Machine-learning estimates, not calculations

{"compound": "β-gallia", "system": "tungsten diffusing interstitially, doubly positive", "method": "ML-predicted r2SCAN", "migration barrier [eV]": 1.39}
{"compound": "cuprite dicopper oxide", "system": "nitrogen diffusing interstitially, singly positive", "method": "ML-estimated r2SCAN", "migration barrier [eV]": 0.99}
{"compound": "AlAs (aluminium arsenide)", "system": "lanthanum diffusing interstitially, triply positive", "method": "ML-estimated r2SCAN", "migration barrier [eV]": 1.47}
{"compound": "ordered zinc blende SiGe", "system": "chromium diffusing interstitially, net charge 0", "method": "estimated r2SCAN", "migration barrier [eV]": 0.82}